Estimated by a model fitted to DFT

{"compound": "quartz-type GeO2", "system": "nearest-neighbor K_i–Cu_Ge pair", "method": "ML-predicted HSE", "remark": "shallow levels aren't counted", "E(1+/0) - E_VBM [eV]": 0.8}